| Compound | Space group | Method | Hole density of states mass [m_e] |
|---|---|---|---|
| KCdYBr₆ | No. 173 | ML-r2SCAN+rVV10 | 13 |
| Rb₂H₁₂N₄ClF | No. 2 | ML-r2SCAN+rVV10 | 10 |
| RbSc(SO₃)(SO₄) | No. 166 | ML-r2SCAN | 9 |
| C₇H₁₂Li₂O₁₁As | No. 2 | ML-r2SCAN+rVV10 | 10 |